Formula; Space group; Case; Method; Remark; Result
In0.25Ga0.75As0.6875Sb0.3125/In0.625Al0.375P0.5Sb0.5 interface, coherently strained to (001)-oriented InP; -; -; ML-HSE06+SOC; this method failed a lab check; barrier height for electrons going from In0.25Ga0.75As0.6875Sb0.3125 to In0.625Al0.375P0.5Sb0.5 0.62 eV
BaPtSe3; P63/mmc; (10-10) surface; ML-r2SCAN+rVV10; -; E_surf 0.40 J m⁻²